These calculated values have been blurred a little, so none is exact

[approximate HSE06] hexagonal Si3N4 (trisilicon tetranitride) (space group P63/m), diffusion of the O_{N}-V_{N} complex, β-phase, charge state +2 (remark: At the highest saddle the closed shell isn't the lowest electronic state): migration barrier (along [0 0 1]) = 5.1 eV